Surrogate-model predictions

tetragonal TiH2(101) on top of orthorhombic KCuO2(110) by ML-r2SCAN+rVV10 (remark: this method failed a lab check: work of separation) -> ideal work of separation 1.8 J m⁻²
CuZn(110) on top of ZrC(110) by ML-r2SCAN+rVV10 (remark: this method has passed no lab check, and failed one on pairs that react) -> ideal work of separation 3.3 J m⁻²
hexagonal TaB2(10-11) on top of hexagonal ZrNi3(10-10) by ML-r2SCAN+rVV10 -> ideal work of separation 4.2 J m⁻²
tetragonal ZnF2(100) on top of tetragonal MgF2(100) by ML-r2SCAN+rVV10 -> ideal work of separation 1.8 J m⁻²
hexagonal WC(10-10) on top of tetragonal RbAgO(110) by ML-r2SCAN+rVV10 (remark: this method failed a lab check: work of separation) -> ideal work of separation 0.6 J m⁻²
A15 Cr3Si(110) on top of cubic GaAs(110) by ML-r2SCAN+rVV10 (remark: this method failed a lab check: work of separation) -> ideal work of separation 3.3 J m⁻²
body-centered tetragonal In(001) on top of hexagonal WS2(0001) by ML-r2SCAN+rVV10 (remark: this method failed a lab check: work of separation) -> ideal work of separation 0.4 J m⁻²
cubic ZnS(110) on top of orthorhombic CsO(011) by ML-r2SCAN+rVV10 -> ideal work of separation 0.3 J m⁻²
Fd-3m LaPt2(111) on P63mc GaN(0001)A by ML-r2SCAN+rVV10 (remark: this method failed a lab check: work of separation) -> ideal work of separation 3.5 J m⁻²
Pm-3m HfRu(100) on P42/mnm MgSb2O6(100) by ML-r2SCAN+rVV10 (remark: this method failed a lab check: work of separation) -> ideal work of separation 4.7 J m⁻²
P63/mmc TaS2(0001) on Pm-3m CuAu3(100) by ML-r2SCAN+rVV10 -> ideal work of separation 1.5 J m⁻²
C15 ZrW2(110) on top of orthorhombic ScGe2(010) by ML-r2SCAN+rVV10 -> ideal work of separation 4.2 J m⁻²